Estimates, from a fitted model

Columns: ML-estimated thermal conductivity [W/(cm K)]; ML-estimated formation energy [eV/at.]; ML-estimated average volume per atom [Å³]
Ru$_3$Ga$_5$Sc$_3$O$_{18}$ = 0.0474, -2.3, 10.9
VDy$_3$O$_7$ = 0.0139, -3.5, 13.0
Zr$_2$Tb$_2$O$_7$ = 0.0195, -3.8, 13.2
K$_{0.25}$Na$_{0.75}$SnAs = 0.0169, -0.39, 28
NbAuSe$_4$ = 0.0197, -0.52, 23
Ge0.9Zn0.1S (space group F-43m) = 0.0128, -0.37, 22
AuAsO4 = 0.070, -0.8, 15.0
GaEu$_3$As$_3$ = 0.0144, -1.2, 27